Estimates for ideal, clean interfaces

Calculations on the P63/mmc Ru(10-11)/I4/mmm Ca4Sb2O(001) interface with ML-estimated r2SCAN+rVV10 (remark: this method failed a lab check: work of separation) yield an interface separation energy of 1.97 J/m^2.

Calculations on the Fd-3m LuRh2(100)/I4/mmm BaO2(001) interface with ML-estimated r2SCAN+rVV10 (remark: this method failed a lab check: work of separation) yield an interface separation energy of 3.14 J/m^2.

Calculations on the Pnma NiSi(111)/Fm-3m Co2MnGe(110) interface with ML-estimated r2SCAN+rVV10 yield an interface separation energy of 3.54 J/m^2.

Calculations on Ni(001) on N-terminated Ti3AlN(111) with ML-estimated r2SCAN+rVV10 (remark: this method has passed no lab check, and failed one on pairs that react) yield a work of interfacial separation per unit area of 4.06 J/m^2.

Calculations on the Pm-3m CuAu3(111)/Pn-3m SiC2N4(111) interface with ML-estimated r2SCAN+rVV10 (remark: this method failed a lab check: work of separation) yield an interface separation energy of 0.81 J/m^2.

Calculations on Pm-3m TbZn(110) on P-3m1 Sc2C(0001) with ML-estimated r2SCAN+rVV10 yield an interface separation energy of 2.22 J/m^2.

With ML-estimated r2SCAN+rVV10, we obtain for Fd-3m LuIr2(100) on P21/m Zn3Mo2O9(001) (remark: this method failed a lab check: work of separation) an interface separation energy of 2.1 J/m^2.

With ML-estimated r2SCAN+rVV10, we obtain for the P4/mmm FeNi(001)/P213 FeSi(110) interface (remark: this method failed a lab check: work of separation) an interface separation energy of 4.2 J/m^2.

With ML-estimated r2SCAN+rVV10, we obtain for the Pbcn FeAl3Si2(100)/P-62m TaN(11-20) interface an interface separation energy of 2.11 J/m^2.

With ML-estimated r2SCAN+rVV10, we obtain for Pm-3m TbMg(100) on Pm-3m AuZn(100) an interface separation energy of 3.2 J/m^2.

With ML-estimated r2SCAN+rVV10, we obtain for the Pm-3m Sc3InN(100)/P4/mbm YB4(001) interface an interface separation energy of 4.13 J/m^2.

Calculations on P-6m2 MoC(10-10) on Pm-3m SrZrO3(100) with ML-estimated r2SCAN+rVV10 (remark: this method failed a lab check: work of separation) yield an interface separation energy of 1.02 J/m^2.

With ML-estimated r2SCAN+rVV10, we obtain for Pt(111) on TaN-ended TaN(11−21) (ε-TaN structure) (remark: this method has passed no lab check, and failed one on pairs that react) a work of interfacial separation per unit area of 3.84 J/m^2.

Calculations on the P21/m ZrTe3(10-1)/Pnma MoO3(100) interface with ML-estimated r2SCAN+rVV10 (remark: this method failed a lab check: work of separation) yield an interface separation energy of 0.55 J/m^2.

Calculations on the R-3m HgIn(10-14)/C2/m Nb6C5(11-1) interface with ML-estimated r2SCAN+rVV10 yield an interface separation energy of 2.37 J/m^2.

Calculations on Cmcm ScSi(001) on F-43m BeS(100) with ML-estimated r2SCAN+rVV10 (remark: this method failed a lab check: work of separation) yield an interface separation energy of 1.42 J/m^2.

With ML-estimated r2SCAN+rVV10, we obtain for the Pnma Co2Si(001)/Fm-3m LaN(100) interface (remark: this method failed a lab check: work of separation) an interface separation energy of 2.74 J/m^2.

Calculations on the P6/mmm TaB2(10-12)/Fd-3m ZrW2(110) interface with ML-estimated r2SCAN+rVV10 yield an interface separation energy of 4.55 J/m^2.

Calculations on P63/mmc Zn(0001) on Fm-3m Al(110) with ML-estimated r2SCAN+rVV10 yield an interface separation energy of 1.34 J/m^2.

Calculations on the Pnma Ca3SiO(001)/Fm-3m Ar(111) interface with ML-estimated r2SCAN+rVV10 yield an interface separation energy of 0.18 J/m^2.

Calculations on the Fm-3m ScAs(100)/I41/amd TiO2(112) interface with ML-estimated r2SCAN+rVV10 (remark: this method failed a lab check: work of separation) yield an interface separation energy of 1.55 J/m^2.

Calculations on the Im-3m W(111)/Fm-3m ScSe(100) interface with ML-estimated r2SCAN+rVV10 yield an interface separation energy of 2.6 J/m^2.

With ML-estimated r2SCAN+rVV10, we obtain for the Fd-3m Bi2Sn2O7(110)/Pnma CaTiO3(100) interface an interface separation energy of 0.93 J/m^2.

With ML-estimated r2SCAN+rVV10, we obtain for P-3m1 Ta2C(0001) on P42/mnm TiO2(100) (remark: this method failed a lab check: work of separation) an interface separation energy of 2.47 J/m^2.

Calculations on Hf(0001) on BeO(11−20) (wurtzite structure) with ML-estimated r2SCAN+rVV10 (remark: this method failed a lab check: a work of adhesion's change between two substrates) yield a work of interfacial separation per unit area of 1.22 J/m^2.

Calculations on Pd(001) on InTaO4(010) with ML-estimated r2SCAN+rVV10 (remark: this method failed a lab check: a work of adhesion's change between two substrates) yield a work of interfacial separation per unit area of 1.45 J/m^2.

With ML-estimated r2SCAN+rVV10, we obtain for Pm-3m YPd3(100) on F-43m AlAs(100) (remark: this method failed a lab check: work of separation) an interface separation energy of 2.96 J/m^2.

Calculations on the Pnma IrGe(001)/Cmcm HfSi2(021) interface with ML-estimated r2SCAN+rVV10 yield an interface separation energy of 3.02 J/m^2.

Calculations on Pm-3m ScAl3(100) on F-43m GaAs(110) with ML-estimated r2SCAN+rVV10 (remark: this method failed a lab check: work of separation) yield an interface separation energy of 1.44 J/m^2.

With ML-estimated r2SCAN+rVV10, we obtain for the Pm-3n Nb3Ge(111)/P63/mmc YCuO2(11-20) interface (remark: this method failed a lab check: work of separation) an interface separation energy of 2.2 J/m^2.

Calculations on the P63/mmc Hf(10-10)/P4/mmm TlAlF4(001) interface with ML-estimated r2SCAN+rVV10 (remark: this method failed a lab check: work of separation) yield an interface separation energy of 1.14 J/m^2.

Calculations on the Cmcm CaSO4(100)/P63mc InN(0001)A interface with ML-estimated r2SCAN+rVV10 yield an interface separation energy of 0.87 J/m^2.